Within an ML model of a dielectric-dependent hybrid + SOC, a BaHfxTi1−xO3 (x = 0.75)/SrxPb1−xTiO3 (x = 0.5) heterostructure on a (001) LaInO3 substrate (remark: this method failed a lab check) is found to have a conduction band offset of the second layer with respect to the first layer of -0.86 eV.

La1 Pt2 Zn1 [R-3m] was studied in ML-r²SCAN, where its bulk modulus equals 119 GPa.

a (001)-oriented La1 Ni5 Si1 surface [I4/mmm] was studied in ML-RPBE, where its *OH adsorption energy ΔE from RPBE equals -1.09 eV.

Within ML-r2SCAN+U and HSE06, Ca1 O6 Os2 [P4_2/mnm] is found to have an electronic dielectric constant of 8.6.

Within ML-r²SCAN, Ag1 C2 Ga1 Ti4 [P6_3/mmc] is found to have a plasma frequency of 3.34 eV.

the ZrGa/Cd2SeTe(001) interface was studied in ML-r²SCAN, where its energy per unit interface area equals -0.23 J/m2.

Within ML-r²SCAN, PdGe on H-terminated diamond(111) is found to have an energy per unit interface area of 0.10 J/m2.

Within ML-HSE, Be1 O6 V2 [C222_1] is found to have an electronic dielectric constant of 3.08.

amorphous Hf-Al-La-O-N (cation ratio Hf:Al:La = 52:26:22, N/(N+O) = 0.14) was studied in ML-r2SCAN with HSE06's shift (remark: a learned potential made the glass; this method failed a lab check), where its predicted band gap energy by the Tauc method equals 4.30 eV.

a Hg0.25Cd0.75S0.0625Te0.9375/CdS1−xTex (x = 0.75) heterostructure on a (001) CdTe substrate was studied in ML-HSE06 + SOC (remark: this method failed a lab check), where its conduction band offset of the second layer with respect to the first layer equals 0.16 eV.

amorphous Cu–Ni–Ta–Zr (62 at.% Cu, 16 at.% Ni, 14 at.% Ta and 8 at.% Zr) was studied in ML-r²SCAN (remark: a learned potential made the glass), where its mass density (ρ) equals 10.24 g/cm3.

Within ML-r²SCAN, a (211)-oriented Au3 Sb4 Y3 surface [I-43d] is found to have an E_vac − E_VBM of 4.51 eV.

Within ML-r²SCAN, a (10-11)-oriented F2 Ni1 surface [P-62m] is found to have a surface energy γ of 0.76 J/m2.

a (101)-oriented Al8 Bi1 Sc2 surface [P4/mmm] was studied in ML-r²SCAN, where its work function equals 3.99 eV.

Within ML-r²SCAN, a (01-11)-oriented Al2 As12 B4 Cu9 surface [P-3m1] is found to have a surface energy γ of 0.58 J/m2.

a (103)-oriented Cd1 Na1 Sb2 surface [Pmmn] was studied in ML-r2SCAN+rVV10, where its work function equals 4.23 eV.

A chromium-for-niobium substitution (Cr(Nb)) in Ba4 Nb2 O12 Te1 [R3m] was studied in ML-DD-RSH-CAM (remark: further charges may be stable), where its acceptor ionization energy (0/1−) equals 1.50 eV.

A holmium-for-mercury substitution (Ho(Hg)) in spinel HgAl2S4 was studied in ML-HSE (remark: further charges may be stable; 4f levels left out), where its transition level ε(1+/0) measured from the VBM equals 2.37 eV.

Within ML-DD-RSH-CAM, a sulfur-on-palladium antisite defect (S(Pd)) in Cs2 Pd1 S1 [P6_3/mmc] (remark: further charges may be stable) is found to have a transition level ε(1+/0) measured from the VBM of 0.86 eV.

Within ML-r²SCAN, PrPt4In [F-43m] is found to have a plasma frequency of 3.46 eV.

Within ML-RPBE, the (10-1) surface of Na4PbGe2Te6 [C2] is found to have an Ead of H using RPBE of 0.93 eV.

a β-Al1.25In0.25Ga0.5O3/β-(AlxGa1−x)2O3 (x = 0.25) heterostructure on a (−201) β-AlIn0.25Ga0.75O3 substrate was studied in an ML model of a dielectric-dependent hybrid + SOC (remark: this method failed a lab check), where its valence band offset of the first layer with respect to the second layer equals -0.08 eV.

Within ML-r²SCAN, Cd16 O3 S4 Se9 [P-4n2] (temperature: 300) is found to have an isotopically pure average lattice thermal conductivity at room temperature (r2SCAN, BTE) of 2.70 W/m-K.

amorphous Si-Al-Ca-O-N (cation ratio Si:Al:Ca = 67:26:7, N/(N+O) = 0.65) was studied in ML-r2SCAN+rVV10 (remark: a learned potential made the glass), where its mass density (ρ) equals 2.94 g/cm3.

P2/c ZnWO4(110) on I-42d AgGaO2(110) was studied in ML-r2SCAN+rVV10 with HSE06 band edges, where its valence band offset of the film with respect to the substrate equals -1.52 eV.

Co7 Sn8 [P2/m] was studied in ML-r²SCAN, where its shear elastic modulus equals 60 GPa.

Within ML-r2SCAN+rVV10 with HSE06 band edges, Bi(0001) on Sr-ended SrSnO3(010) (orthorhombic perovskite structure) is found to have a ΦBn of 1.27 eV.

A lithium-for-cadmium substitution (Li(Cd)) in As4 Cd1 Sn2 Zn1 [I-4] was studied in ML-HSE (remark: further charges may be stable), where its acceptor ionization energy (0/1−) equals 0.01 eV.

amorphous Ge49S19Se32 was studied in ML-r2SCAN+rVV10 (remark: a learned potential made the glass), where its elastic modulus (E) equals 31.3 GPa.

amorphous LaNbHfOx (La:Nb:Hf = 69:24:7) was studied in ML-r2SCAN with HSE06's shift (remark: a learned potential made the glass; this method failed a lab check), where its predicted band gap energy by the Tauc method equals 4.70 eV.

Au3Cu on β-Ga2O3(010) was studied in ML-r2SCAN with HSE06 band edges (remark: this method failed a lab check), where its ΦBn equals 1.34 eV.

Within ML-r2SCAN+D3, amorphous As22Si21Se57 (remark: a learned potential made the glass) is found to have a predicted band gap excluding tail states of 2.06 eV.